V$_{2}$Ir$_{3}$La [P6/mmm]; ML-HSE06; predicted band gap: 0.0 eV